Estimates for ideal, clean interfaces

## Cmcm CaAg(010) on Fm-3m YB12(111)
ML-r²SCAN+rVV10 results
work of separation W_sep: 2.76 J/m²

## P4/mmm CoPt(001) on P21/c Ba2TiO4(001)
ML-r²SCAN+rVV10 results
remark: this method failed a lab check: work of separation
work of separation W_sep: 0.49 J/m²

## cubic barium fluoride (111) grown on orthorhombic SrGa2Te4 (110)
ML-r²SCAN+rVV10 results
work of separation W_sep: 0.4 J/m²

## P-3m1 PdTe2(0001) on Fm-3m YH2(110)
ML-r²SCAN+rVV10 results
work of separation W_sep: 1.81 J/m²

## orthorhombic strontium zinc oxide (100) grown on cubic boron arsenide (111)B
ML-r²SCAN+rVV10 results
work of separation W_sep: 1.16 J/m²

## AgMg(110) on AlN(10−10) (wurtzite structure)
ML-r²SCAN+rVV10 results
remark: this method failed its lab check
work of separation W_sep: 1.76 J/m²

## P-3m1 PtSe2(0001) on P63/mcm Sc5Ge3(0001)
ML-r²SCAN+rVV10 results
work of separation W_sep: 2.27 J/m²

## rhodium (111) on top of niobium nitride (001)
ML-r²SCAN+rVV10 results
remark: this method has passed no lab check, and failed one on pairs that react
work of separation W_sep: 3.73 J/m²